Estimated by a model fitted to DFT

estimated HSE06 predicts that B at a Hf site next to a C atom at an interstitial site in baddeleyite-type HfO2 has a binding energy (positive if they attract) (B_Hf(-1) + C_i(+4) → B_Hf–C_i(+3)) of 3.8 eV.
ML-r2SCAN gives the interstitial La atom with charge +3 in wurtzite BeO a migration enthalpy of 3.1 eV.
ML-predicted HSE06 predicts that the Na_Ga-Sn_Ga complex in zinc-blende GaAs has a reaction energy gain for Na_Ga(-2) + Sn_Ga(+1) → Na_Ga–Sn_Ga(-1) of 0.56 eV.
ML-predicted HSE06 predicts that lithium on the zirconium site next to interstitial oxygen in monoclinic ZrO2 (remark: shallow levels aren't counted) has a -3/-5 ionization level above the VBM of 3.14 eV.
ML-HSE06 gives a complex of K occupying one Al site and the Sb-on-Al substitution at nearest-neighbour separation in cubic AlAs a stabilization energy of the pair in K_Al(0) + Sb_Al(+2) → K_Al–Sb_Al(+2) of 0.38 eV.
estimated HSE06 predicts that S substituting for O and an interstitial Cu atom on neighbouring sites in anatase TiO2 (I41/amd) has a binding energy of the neutral pair of 0.3 eV.
ML-estimated HSE06 gives the C_N-Ti_Ga pair in wurtzite GaN (remark: shallow levels aren't counted) a +1/0 transition level relative to the CBM (downward) of 3.09 eV.
estimated HSE06 gives the Si_O-Sr_Al pair in rhombohedral perovskite LaAlO3 a binding energy (positive if they attract) (Si_O(0) + Sr_Al(-1) → Si_O–Sr_Al(-1)) of 0.65 eV.
ML-estimated HSE06 gives boron at a germanium site beside substitutional arsenic on the oxygen sublattice in rutile GeO2 (P42/mnm) a stabilization energy of the pair in As_O(+1) + B_Ge(-1) → As_O–B_Ge(0) of 1.74 eV.
ML-estimated HSE06 gives a complex of the H interstitial and the N_Si substitutional defect at nearest-neighbour separation in 4H-SiC (remark: shallow levels aren't counted) a +1/0 level, VBM-referenced of 1.08 eV.
ML-estimated HSE06 predicts that the first-neighbour pair formed by substitutional Ge on the Sr site and a single Al atom replacing Ti in tetragonal SrTiO3 has a binding energy of the neutral pair of 1.82 eV.
ML-estimated HSE06 gives a nearest-neighbor pair of substitutional silicon on the indium sublattice and a scandium atom occupying an indium site in bixbyite In2O3 (Ia-3) a binding energy of the pair in charge state +2 of 0.34 eV.